Rough figures, taken from calculations and perturbed at random

[approximate HSE06] α-quartz SiO2, complex of N replacing an O atom and a vacancy on the O site (remark: N_O–v_O(+2) has rearranged away from the named sites): binding energy of the pair in charge state +2 = 1.12 eV
[approximate HSE06] 3C-SiC (space group F-43m), nearest-neighbour pair of Al occupying one Si site and the Si monovacancy (remark: Al_Si–v_Si(0) can rearrange into a lower defect; Al_Si–v_Si(-1) can rearrange into a lower defect; Al_Si–v_Si can rearrange into a lower defect): (0/-1) level measured from the valence band maximum = 0.65 eV
[approximate HSE06] monoclinic ZrO2, complex of substitutional Mg on the Zr sublattice and Sr at a Zr site (remark: the host may rearrange around Mg_Zr–Sr_Zr(-2)): complex binding energy, Mg_Zr(0) + Sr_Zr(-2) → Mg_Zr–Sr_Zr(-2) = 1.24 eV
[approximate HSE06] wurtzite GaN (space group P63mc), one Al atom in place of a host Ga atom with substitutional C on the Ga site as its nearest neighbour (remark: at or just beyond a band edge in HSE06): (+1/0) level measured from the valence band maximum = 2.88 eV
[approximate HSE06] monoclinic Ga2O3, Sn-on-Ga substitution paired with C occupying one O site at nearest-neighbour distance: neutral-state association energy = 1.39 eV
[approximate HSE06] zinc-blende GaP, complex of O in place of one P atom and a missing P atom (remark: the host may rearrange around O_P–v_P(+2); the host may rearrange around O_P–v_P(0); O_P–v_P can rearrange into a lower defect): +2/0 ionization level above the VBM = 0.21 eV
[approximate HSE06] β-Si3N4, one C atom in place of a host Si atom immediately neighbouring the V_Si defect (remark: C_Si–v_Si(+2) can rearrange into a lower defect; the host may rearrange around C_Si–v_Si(+2); C_Si–v_Si can rearrange into a lower defect; v_Si can rearrange into a lower defect): energy lowering upon pairing, C_Si(+1) + v_Si(0) + h⁺ → C_Si–v_Si(+2) = 3.05 eV
[approximate r2SCAN] Al2O3 (space group C2/m), vacancy-mediated F diffusion, θ-phase, on O's site, paired with a vacancy of O, charge +3 (remark: The guest and the vacancy have formal charges of one sign, so they may repel, and be kept together only by the definition): energy barrier for diffusion (excluding formation) (along [0 1 0]) = 2.07 eV
[approximate HSE06] antiferrodistortive SrTiO3, complex of a La_Sr substitution and La substituting for Sr (remark: sensitive to the host's soft mode; the perfect host can distort, which the reference lacks): binding energy (positive if they attract) (La_Sr(+1) + La_Sr(+1) → La_Sr–La_Sr(+2)) = 0.11 eV
[approximate HSE06] rock-salt MgO, Na-on-Mg substitution in the first coordination shell of a vacancy left by a missing Mg atom: binding energy, neutral complex from neutral partners = 1.02 eV
[approximate HSE06] ferroelectric orthorhombic HfO2, C at an O site: ε(+3/+2) above the valence band maximum = 2.46 eV
[approximate HSE06] diamond cubic Si, N_i-O_i complex: complex binding energy with E_F at mid-gap = 1.9 eV
[approximate HSE06] ZnO (space group P63mc), silicon hopping via vacancies, wurtzite, on Zn's site, paired with a vacancy of Zn, charge 0: rate-limiting migration barrier (within the (0 0 1) plane) = 2.23 eV
[approximate HSE06] WSe2, -1 state of interstitial B atoms, bulk 2H: activation energy for migration (within the (0 0 1) plane) = 2.2 eV